Approximate values: calculated results with some random noise added.

In approximate HSE06, the association energy (neutral pair from neutral constituents, isolated defects minus complex) associated with the Si-vacancy pair (Si_Hf–Vac_O) in monoclinic HfO2 (P2_1/c, no. 14) is 0.72 eV.
For B on C's site next to N on C's site in C (Fd-3m), the approximate HSE06 association energy (neutral pair from neutral constituents, isolated defects minus complex) is 5.62 eV.
Estimated association energy (neutral pair from neutral constituents, isolated defects minus complex) for the F-W pair (F_O–W_Hf) in ordered Hf0.5Zr0.5O2 (Pc, no. 7, atomically ordered alloy) (approximate HSE06): 1.0 eV.
The short answer is that the approximate HSE06 association energy (neutral pair from neutral constituents, isolated defects minus complex) for the As-F pair (As_Si–F_i) in 4H-SiC is about 3.6 eV.
Note on the S-S pair (S_O–S_O) in β-Ga2O3: association energy (neutral pair from neutral constituents, isolated defects minus complex) with approximate HSE06 is about -0.16 eV.
Within approximate HSE06, the association energy (neutral pair from neutral constituents, isolated defects minus complex) for Ti on Mo's site next to a vacancy of Mo in 2H-MoS2 (P63/mmc) comes to 1.03 eV.
The approximate HSE06 association energy (neutral pair from neutral constituents, isolated defects minus complex) for the H-H pair (H_i–H_i) in Cu2O (Pn-3m, no. 224) is 1.17 eV.
Modelling Au on Si's site next to Te on Si's site in diamond cubic Si (Fd-3m) with approximate HSE06, one finds that the association energy (neutral pair from neutral constituents, isolated defects minus complex) is 2.03 eV.
We report the approximate HSE06 association energy (neutral pair from neutral constituents, isolated defects minus complex) for the Si-Zr pair (Si_Y–Zr_Y) in cubic Y2O3 as 1.55 eV.
The association energy (neutral pair from neutral constituents, isolated defects minus complex) obtained with approximate HSE06 for the F-N pair (F_O–N_O) in HfSiO4 (I4_1/amd, no. 141) is 4.60 eV.
For the association energy (neutral pair from neutral constituents, isolated defects minus complex) of the Sr-vacancy pair (Sr_La–Vac_Al) in rhombohedral LaAlO3 (R-3c, no. 167) (remark: the host may rearrange around Sr_La–v_Al(0)), approximate HSE06 yields 1.25 eV.
Approximate HSE06 puts the association energy (neutral pair from neutral constituents, isolated defects minus complex) for the La-Cu pair (La_Al–Cu_i) in sapphire (Al2O3) at about 0.46 eV.
For Si on B's site next to a vacancy of N in h-BN (P63/mmc) (remark: Si_B–v_N(0) has rearranged away from the named sites), the approximate HSE06 association energy (neutral pair from neutral constituents, isolated defects minus complex) is about 4.82 eV.
The table lists the approximate HSE06 association energy (neutral pair from neutral constituents, isolated defects minus complex) for the F-vacancy pair (F_O–Vac_Sc) in C-type Sc2O3 as 4.29 eV.
Going by approximate HSE06, the association energy (neutral pair from neutral constituents, isolated defects minus complex) for the In-Sn pair (In_Ga–Sn_Ga) in GaN should be 0.1 eV.
Note on the La-Mg pair (La_Al–Mg_Al) in α-Al2O3 (R-3c, no. 167): association energy (neutral pair from neutral constituents, isolated defects minus complex) with approximate HSE06 is about 1.07 eV.
Next is the Si-vacancy pair (Si_Al–Vac_Al) in θ-Al2O3 (C2/m, no. 12) (remark: the host may rearrange around Si_Al–v_Al(0)), where approximate HSE06 puts the association energy (neutral pair from neutral constituents, isolated defects minus complex) at about 5.89 eV.
What does approximate HSE06 give for the association energy (neutral pair from neutral constituents, isolated defects minus complex) of the C-Te pair (C_Si–Te_Si) in Si? 0.93 eV.
